These calculated values have been blurred a little, so none is exact

| crystal | symmetry | system | method | remark | result |
|---|---|---|---|---|---|
| c-silicon | - | Ni_i–Al_Si complex | approximate DFT-HSE06 | at or just beyond a band edge in HSE06 | E_CBM - E(0/+1) 1.34 eV |
| hafnium silicate (HfSiO4) | #141 | P_Si–F_O complex | approximate DFT-HSE06 | - | E_CBM - E(0/+2) 3.46 eV |